silicon boron lanthanum oxynitride glass (Si$_{0.81}$B$_{0.11}$La$_{0.08}$O$_{1.766}$N$_{0.093}$) by ML-r²SCAN (remark: a learned potential made the glass) => dielectric constant κ (static) 5.17
Si$_{0.56}$Sr$_{0.31}$Ti$_{0.13}$O$_{x}$ glass by ML-r²SCAN (remark: a learned potential made the glass) => dielectric constant κ (static) 8.7
Ge–Sb–Te–Se glass (18 at.% Ge, 17 at.% Sb, 13 at.% Te and 52 at.% Se) by ML-r²SCAN (remark: a learned potential made the glass) => dielectric constant κ (static) 15.7
sodium titanium oxynitride glass (Na$_{0.89}$Ti$_{0.11}$O$_{0.333}$N$_{0.222}$) by ML-r²SCAN (remark: a learned potential made the glass) => dielectric constant κ (static) 10.4
Si–Te–S glass (14 at.% Si, 32 at.% Te and 54 at.% S) by ML-r²SCAN (remark: a learned potential made the glass) => dielectric constant κ (static) 12.9
Ba$_{0.48}$Ta$_{0.46}$Ge$_{0.06}$O$_{x}$ glass by ML-r²SCAN (remark: a learned potential made the glass) => dielectric constant κ (static) 13.8
Ti$_{0.41}$Ba$_{0.32}$Hf$_{0.17}$Si$_{0.1}$O$_{x}$ glass by ML-r²SCAN (remark: a learned potential made the glass) => dielectric constant κ (static) 15.9
Sc$_{0.65}$Ge$_{0.35}$O$_{x}$ glass by ML-r²SCAN (remark: a learned potential made the glass) => dielectric constant κ (static) 14.9
amorphous Hf75Cu25 oxynitride with 23% N by ML-r²SCAN (remark: a learned potential made the glass) => dielectric constant κ (static) 21.2
amorphous Ge23As4Se52Te21 by ML-r²SCAN (remark: a learned potential made the glass) => dielectric constant κ (static) 11.2
HfTiO$_{x}$ glass (Hf:Ti = 64:36) by ML-r²SCAN (remark: a learned potential made the glass) => dielectric constant κ (static) 22.3
SrTaO$_{x}$ glass (Sr:Ta = 83:17) by ML-r²SCAN (remark: a learned potential made the glass) => dielectric constant κ (static) 14.2